## ZnCo2ScGe2 (space group P-3m1, #164)
ML-r2SCAN meta-GGA results
bulk modulus: 125 GPa

## Ga4CdSb4Se (space group R3m, #160)
ML-r²SCAN and r²SCAN+rVV10 results
static dielectric constant: 15

## Nb(110) on Ti-ended Ti2SC(0001) (211 MAX structure)
ML-r²SCAN+rVV10 results
remark: this method failed a lab check
work of separation: 4.2 J/m²

## Hf4B13Au2N5 (space group Pmm2, #25)
ML-DFT (PBEsol) results
estimated band gap: 0.0 eV

## ZrLa2S5 (space group Pnma, #62), substitutional Ge impurity at the S site, in the growth that favours it most
ML-r²SCAN+rVV10 with HSE06 band edges results
remark: further charges may be stable
formation energy with Fermi level in mid gap: 1.6 eV

## a-Fe56Ni22Si15B7
ML-r2SCAN meta-GGA results
remark: a learned potential made the glass
density: 7.3 g/cm³

## Sb3O(PO4)3 (space group P21/m)
ML-r2SCAN meta-GGA results
electronic permittivity: 3.3

## ordered Zr1.5Ti1.5Ag (space group P4/mmm, #123)
ML-r2SCAN meta-GGA results
plasma frequency: 2.7 eV